These calculated values have been blurred a little, so none is exact

m-hafnium oxide, pair made of Lu on the Hf site and Mg on the Hf site (LuHf–MgHf) by approximate HSE06 => binding energy (n-type limit, E_F = E_c, positive if bound) -0.18 eV